Estimated by a model fitted to DFT

At the ML-estimated HSE06 level, migration of the Al interstitial in GeO2 [#152] (α-quartz, singly negative) shows a migration barrier of 1.92 eV.
At the estimated r2SCAN level, diffusion of Al-site Re via Al vacancies in Al2O3 [#12] (θ-phase, triply negative) shows a migration barrier of 3.05 eV.
According to ML-estimated r2SCAN, diffusion of Si-site Cr via Si vacancies in SiC [#186] (4H, triply positive) has a migration barrier of 5.19 eV.
At the ML-r2SCAN level, migration of the Ta interstitial in TiO2 [#136] (rutile, triply positive) shows a migration barrier of 1.74 eV.
At the ML-estimated r2SCAN level, migration of the Bi interstitial in Y3Al5O12 [#230] (garnet, singly positive) shows a migration barrier of 0.9 eV.
According to ML-estimated r2SCAN, migration of the Y interstitial in HfO2 [#29] (polar orthorhombic, triply positive) has a migration barrier of 2.41 eV.
At the estimated HSE06 level, migration of the P interstitial in WSe2 [#194] (bulk 2H, singly positive) shows a migration barrier of 1.15 eV.
According to estimated HSE06, B migration by the interstitial mechanism in HfSiO4 [I41/amd] (zircon-type, charge +1) has a migration barrier of 1.29 eV.
According to ML-estimated r2SCAN, migration of the Ga interstitial in Si [#227] (diamond-cubic, singly negative) has a migration barrier of 0.89 eV.
According to ML-estimated r2SCAN, diffusion of O-site Si via O vacancies in Y2O3 [#206] (bixbyite, net charge 0) has a migration barrier of 2.47 eV.
According to estimated HSE06, migration of the Al interstitial in HfZrO4 [#7] (ordered ferroelectric, singly positive) has a migration barrier of 1.93 eV.
At the surrogate HSE06 level, migration of the N interstitial in SrTiO3 [#140] (tetragonal, net charge +5) shows a migration barrier of 1.64 eV.